Within ML-r²SCAN+rVV10, IrNi₂S₁₂Sc₁₅ (space group Cmcm, #63) is found to have a reflectivity for light of wavelength 633 nm of 44.1 %.

Within ML-r2SCAN, GePt₆Sb₂ (space group P6̄2m, #189) is found to have a reflectivity for light of wavelength 633 nm of 58.5 %.

Al₆Mg₅Zn (space group Immm, #71) was studied in ML-r2SCAN, where its reflectivity for light of wavelength 633 nm equals 77.8 %.

Within ML-r2SCAN, Ba₂₃SnSr₆ (space group Fm3̄m, #225) is found to have a reflectivity for light of wavelength 633 nm of 62.0 %.

Co₃Mn₃Ni₃Ru₁₈Y (space group Cmce, #64) was studied in ML-r2SCAN, where its reflectivity for light of wavelength 633 nm equals 69.9 %.

Within ML-r2SCAN, Cu₄₅Li₄Mg₈ScY₂ (space group Cm, #8) is found to have a reflectivity for light of wavelength 633 nm of 75.9 %.

Within ML-r2SCAN, In₄Pd₂Y₃ (space group P6̄, #174) is found to have a reflectivity for light of wavelength 633 nm of 56.0 %.

Ba2Cu2Rh (space group R-3m) was studied in ML-r²SCAN+rVV10, where its reflectivity for light of wavelength 633 nm equals 46.6 %.

Within ML-r2SCAN, La₂₄Ni₂Ru₃Zn₄ (space group Pmmm, #47) is found to have a reflectivity for light of wavelength 633 nm of 64.6 %.

MgGa3Se2 (space group P63/mmc) was studied in ML-r2SCAN, where its reflectivity for light of wavelength 633 nm equals 50.4 %.

Au₂Ba₄Ti (space group C2/m, #12) was studied in ML-r2SCAN, where its reflectivity for light of wavelength 633 nm equals 55.2 %.

Within ML-r2SCAN, CInW₂ (space group Cmme, #67) is found to have a reflectivity for light of wavelength 633 nm of 53.5 %.

La3Hf2N6 (space group I4/mmm) was studied in ML-r2SCAN, where its reflectivity for light of wavelength 633 nm equals 21.7 %.

Within ML-r2SCAN, As₃MoNi₃ (space group C2/m, #12) is found to have a reflectivity for light of wavelength 633 nm of 54.1 %.

Within ML-r2SCAN, LaRhAs2 (space group Imm2) is found to have a reflectivity for light of wavelength 633 nm of 48.3 %.

Within ML-r2SCAN, OS₂Sb (space group R3̄m, #166) is found to have a reflectivity for light of wavelength 633 nm of 29.9 %.

AgAl₆Pd₅ (space group P2/m, #10) was studied in ML-r2SCAN, where its reflectivity for light of wavelength 633 nm equals 70.9 %.

Ag₄Ba₆InN₂Sc (space group P3m1, #156) was studied in ML-r²SCAN+rVV10, where its reflectivity for light of wavelength 633 nm equals 40.5 %.

Within ML-r2SCAN, Al₅LaPt (space group P4/mmm, #123) is found to have a reflectivity for light of wavelength 633 nm of 53.9 %.

Within ML-r2SCAN, C₃Ga₂Hf₂₀In₆N₉ (space group R3̄m, #166) is found to have a reflectivity for light of wavelength 633 nm of 54.5 %.

Within ML-r2SCAN, AlCr₂La₂ (space group P4/mbm, #127) is found to have a reflectivity for light of wavelength 633 nm of 56.5 %.

UNi2Si2 (space group I4/mmm) was studied in ML-r2SCAN, where its reflectivity for light of wavelength 633 nm equals 50.6 %.

GdGeSr₂ (space group Cmcm, #63) was studied in ML-r2SCAN, where its reflectivity for light of wavelength 633 nm equals 44.3 %.

Ca₂Cu₃RhSn₄ (space group P4̄m2, #115) was studied in ML-r2SCAN, where its reflectivity for light of wavelength 633 nm equals 65.5 %.

AlNi₂Rh (space group I4/mmm, #139) was studied in ML-r2SCAN, where its reflectivity for light of wavelength 633 nm equals 63.4 %.

Within ML-r2SCAN, AuPdScZr₇ (space group R3̄m, #166) is found to have a reflectivity for light of wavelength 633 nm of 63.1 %.

Within ML-r2SCAN, Sc4Zn3 (space group P6/mmm) is found to have a reflectivity for light of wavelength 633 nm of 56.0 %.

Ca₂PdZn₇ (space group P4̄m2, #115) was studied in ML-r2SCAN, where its reflectivity for light of wavelength 633 nm equals 82.1 %.

Pd3Ba5 (space group Fmmm) was studied in ML-r2SCAN, where its reflectivity for light of wavelength 633 nm equals 43.7 %.

Within ML-r2SCAN, LuNi₆Sc (space group P6̄m2, #187) is found to have a reflectivity for light of wavelength 633 nm of 59.7 %.

AuLaMn (space group P6̄m2, #187) was studied in ML-r2SCAN, where its reflectivity for light of wavelength 633 nm equals 59.1 %.

Within ML-r2SCAN, Nb2MoZn6 (space group R-3m) is found to have a reflectivity for light of wavelength 633 nm of 53.5 %.